Machine-learning estimates, not calculations

At the ML-estimated r²SCAN+rVV10 level, Pm-3m ScPd3(111) on Pm-3m YbPd(111) shows a work of separation (WoS) of 2.79 J/m².

According to ML-estimated r²SCAN+rVV10, β-Co(100)/HoRh(110) has a work of separation (WoS) of 3.44 J/m².

At the ML-estimated r²SCAN+rVV10 level, Zr(0001) in contact with ZrO2(001) (tetragonal zirconia structure) (remark: this method failed a lab check: a work of adhesion's change between two substrates) shows an interfacial cleavage energy of 2.63 J/m².

According to ML-estimated r²SCAN+rVV10, PdGa(100)/NaCl(100) (remark: this method failed a lab check: work of separation) has a work of separation (WoS) of 0.37 J/m².

According to ML-estimated r²SCAN+rVV10, Pnma Fe3C(110) on P63/mmc Ru(0001) has a work of separation (WoS) of 4.96 J/m².

According to ML-estimated r²SCAN+rVV10, Pb(100)/Zr3Al3C5(0001) has a work of separation (WoS) of 1.54 J/m².

At the ML-estimated r²SCAN+rVV10 level, Cu(100)/orthorhombic SrZrO3(010) (remark: this method failed a lab check: work of separation) shows a work of separation (WoS) of 1.38 J/m².

At the ML-estimated r²SCAN+rVV10 level, RuB2(100)/Zr3GeO8(101) (remark: this method failed a lab check: work of separation) shows a work of separation (WoS) of 2.18 J/m².

At the ML-estimated r²SCAN+rVV10 level, NiAl(110) in contact with La2SiO5(−101) (X1 oxyorthosilicate structure) (remark: this method failed a lab check: a work of adhesion's change between two substrates) shows an interfacial cleavage energy of 1.25 J/m².

According to ML-estimated r²SCAN+rVV10, Ti2GaN(0001)/TaS2(0001) has a work of separation (WoS) of 3.38 J/m².

At the ML-estimated r²SCAN+rVV10 level, Fm-3m NbC(100) on P-4m2 Si3Ge(110) [diamond structure (100)] (remark: this method failed a lab check: work of separation) shows a work of separation (WoS) of 1.39 J/m².

At the ML-estimated r²SCAN+rVV10 level, P6/mmm NbAu2(11-20) on P6/mmm TiB2(10-12) shows a work of separation (WoS) of 3.8 J/m².

At the ML-estimated r²SCAN+rVV10 level, P63/mmc Ho(10-10) on Ibam V6Si5(011) shows a work of separation (WoS) of 3.33 J/m².

According to ML-estimated r²SCAN+rVV10, TiB2(10-11)/YAg(110) has a work of separation (WoS) of 2.66 J/m².

At the ML-estimated r²SCAN+rVV10 level, SrSn2As2(0001)/TmAu(100) shows a work of separation (WoS) of 1.68 J/m².

According to ML-estimated r²SCAN+rVV10, TiGa3(112)/Y2MoO6(010) (remark: this method failed a lab check: work of separation) has a work of separation (WoS) of 1.76 J/m².

At the ML-estimated r²SCAN+rVV10 level, PdCoO2(01-12)/CoAl(110) shows a work of separation (WoS) of 2.88 J/m².

According to ML-estimated r²SCAN+rVV10, KLaO2(0001)/SrF2(111) has a work of separation (WoS) of 0.16 J/m².

At the ML-estimated r²SCAN+rVV10 level, YInO3(10-10)/InGaSb2(001) [zincblende (100)] shows a work of separation (WoS) of 1.19 J/m².

According to ML-estimated r²SCAN+rVV10, SrSn(111)/Ru5Si3(010) has a work of separation (WoS) of 2.41 J/m².

At the ML-estimated r²SCAN+rVV10 level, Cu3Au(111) in contact with MoB2(10−14) (rhombohedral MoB2 structure) (remark: this method has passed no lab check, and failed one on pairs that react) shows an interfacial cleavage energy of 2.89 J/m².

At the ML-estimated r²SCAN+rVV10 level, Ti2GaN(0001)/YH2(110) shows a work of separation (WoS) of 2.03 J/m².

According to ML-estimated r²SCAN+rVV10, SrNbO3(010)/NaInSe2(10-14) (remark: this method failed a lab check: work of separation) has a work of separation (WoS) of 1.49 J/m².

According to ML-estimated r²SCAN+rVV10, Ta3AlC2(0001)/Zr(0001) has a work of separation (WoS) of 4.49 J/m².

At the ML-estimated r²SCAN+rVV10 level, I4/mmm Ca4Bi2O(001) on Pnnm RuSb2(101) shows a work of separation (WoS) of 1.24 J/m².

At the ML-estimated r²SCAN+rVV10 level, C2/m Sr2Ru3O10(10-1) on Pm-3m KMgH3(110) (remark: this method failed a lab check: work of separation) shows a work of separation (WoS) of 2.09 J/m².

At the ML-estimated r²SCAN+rVV10 level, Fm-3m HfB12(110) on Fd-3m HfMo2(100) shows a work of separation (WoS) of 5.59 J/m².

According to ML-estimated r²SCAN+rVV10, cubic PbTiO3(100)/LiF(100) has a work of separation (WoS) of 1.31 J/m².

According to ML-estimated r²SCAN+rVV10, Pm-3m NbRh3(111) on Pm-3m VTc(111) has a work of separation (WoS) of 4.59 J/m².

At the ML-estimated r²SCAN+rVV10 level, SiSe2(010)/ZnTe(100) shows a work of separation (WoS) of 0.35 J/m².

According to ML-estimated r²SCAN+rVV10, PdGa(111)/PdGe(011) has a work of separation (WoS) of 2.61 J/m².

At the ML-estimated r²SCAN+rVV10 level, TmAu(110)/SrSe(100) (remark: this method failed a lab check: work of separation) shows a work of separation (WoS) of 0.85 J/m².